ML-HSE06 + spin-orbit coupling predicts that the Hg0.375Cd0.625Se0.625Te0.375/Zn0.4375Cd0.5625Te heterojunction on a (001) CdTe substrate (remark: this method failed a lab check) has a VBM of Hg0.375Cd0.625Se0.625Te0.375 relative to Zn0.4375Cd0.5625Te of -0.06 eV.

ML-r2SCAN+rVV10 with HSE06 band edges predicts that the tetragonal TiAl(101)/orthorhombic SrGd2O4(001) interface (remark: this method failed a lab check; 4f levels left out) has a ΦBn of 1.15 eV.

ML-HSE06 predicts that amorphous Al77Si21Mg2 oxide (remark: a learned potential made the glass) has an estimated energy gap including band tails of 5.38 eV.

ML-r2SCAN+rVV10 with HSE06 band edges gives Cu(001) deposited on baddeleyite-type ZrO2(001) a ΦBn of 1.20 eV.

ML-r2SCAN+rVV10 with HSE06 band edges gives thulium at the platinum position (Tm_Pt) in Ag2ZnPtS4 (P3m1, trigonal) (growth conditions giving the lowest defect formation energy) (remark: further charges may be stable) a formation energy (EF = Eg/2) of 0.99 eV.

ML-r2SCAN+rVV10 gives RbKMgS2 (C2/c) an electron effective mass of 0.33 m_e.

ML-HSE06 predicts that Si35P37 (P-42m, tetragonal) has an estimated energy band gap of 0.00 eV.

ML-r2SCAN+rVV10 gives the (210) surface of In3GaP4 (P-43m, cubic) (from the bulk band edges) an E_vac − E_VBM of 5.10 eV.